Machine-learning estimates, not calculations

Interstitial Be next to interstitial H in 3C-SiC was studied in surrogate HSE06, where its binding energy (positive if they attract) (between neutral defects) equals 2.79 eV.
Y substituting for Hf paired with an extra, interstitial O atom in monoclinic HfO2 (P21/c) was studied in ML-HSE06, where its binding energy (positive if they attract) (Fermi level at the conduction band's bottom) equals -0.07 eV.